Machine-learning estimates:

Formula	Method	Remark	Mass per unit volume [g cm⁻³]
amorphous WO3-Al2O3-P2O5-La2O3 (21.3 mol% Al2O3, 6 mol% P2O5 and 6 mol% La2O3, balance WO3)	ML-r2SCAN+rVV10	a learned potential made the glass	4.8
amorphous Ni61Ta28W11	ML-r2SCAN meta-GGA	a learned potential made the glass	13.5
amorphous SiO2-Na2O-K2O-GeO2 (16.1 mol% Na2O, 8.1 mol% K2O and 7.5 mol% GeO2, balance SiO2)	ML-r2SCAN+rVV10	a learned potential made the glass	2.4
amorphous Se49Ga47Ge4	ML-r2SCAN+rVV10	a learned potential made the glass	4.9
amorphous Ta88Ba12 oxynitride with 41% N	ML-r2SCAN+rVV10	a learned potential made the glass	8.3
amorphous Co69Fe16P15	ML-r2SCAN meta-GGA	a learned potential made the glass	8.1
amorphous Al62Ni23Si15 oxynitride with 20% N	ML-r2SCAN+rVV10	a learned potential made the glass	3.4
amorphous In0.93W0.07O1.605	ML-r2SCAN+rVV10	a learned potential made the glass	7.0
amorphous Sb54Se24Te15Ge7	ML-r2SCAN+rVV10	a learned potential made the glass	5.7
amorphous Y2O3-ZrO2 (36.1 mol% Y2O3, balance ZrO2)	ML-r2SCAN+rVV10	a learned potential made the glass	5.3
amorphous S65Ti24Te11	ML-r2SCAN+rVV10	a learned potential made the glass	3.3
amorphous SnO2-SiO2-ZnO (18 mol% SiO2 and 16 mol% ZnO, balance SnO2)	ML-r2SCAN+rVV10	a learned potential made the glass	5.7